Surrogate-model predictions

* 2H-WS2 (P63/mmc), substitutional Be on the W site as a nearest neighbour of O occupying one S site: ML-estimated HSE06 (remark: shallow levels aren't counted) transition level above valence band (-2/-3) 1.13 eV
* C (Fd-3m), complex of a Sb atom occupying a C site and a C vacancy: ML-predicted HSE06 binding energy, neutral complex from neutral partners 12.13 eV
* 2H-WSe2, titanium on the tungsten site beside oxygen at a selenium site: surrogate HSE06 reaction energy gain for O_Se(0) + Ti_W(-2) → O_Se–Ti_W(-2) 0.32 eV
* bixbyite In2O3, complex of Cd substituting for In and one Be atom in place of a host In atom at nearest-neighbour separation: ML-predicted HSE06 reaction energy gain for Be_In(+1) + Cd_In(-1) → Be_In–Cd_In(0) 0.96 eV
* HfZrO4 (Pc), Ga_Hf-Lu_Hf complex, an ordered alloy: ML-predicted HSE06 binding energy (attraction positive) for Ga_Hf(-3) + Lu_Hf(-1) → Ga_Hf–Lu_Hf(-4) -0.33 eV
* baddeleyite-type HfO2, In_Hf substitution paired with Y replacing a Hf atom: ML-HSE06 complex binding energy with E_F at the conduction band's bottom -0.15 eV
* ZnO (P63mc), migration of interstitial Pt, wurtzite, charge +2: estimated HSE06 migration energy 1.35 eV
* diamond-cubic Ge (Fd-3m), complex of substitutional Si on the Ge sublattice and a N_i interstitial: ML-predicted HSE06 energy lowering upon pairing, Si_Ge(0) + N_i(-1) → Si_Ge–N_i(-1) 0.54 eV